# Surrogate-model predictions for materials that may not exist (not calculations)

Within ML-DFT-r2SCAN, ZrPd6B4 [P-6m2] is found to have a lowest free-carrier plasma energy of 3.4 eV.